These calculated values have been blurred a little, so none is exact

Compound & Space group & System & Theory & Result \\
\hline
diamond cubic Si & Fd-3m & Zn on the Si site beside substitutional P on the Si sublattice & approximate HSE06 & binding energy for E_F pinned at mid-gap 1.56 eV \\
cubic GaSb & - & Be_Ga-V_Ga pair & approximate HSE06 & charge-conserving binding energy for Be_Ga(-1) + v_Ga(-1) → Be_Ga–v_Ga(-2) -0.37 eV \\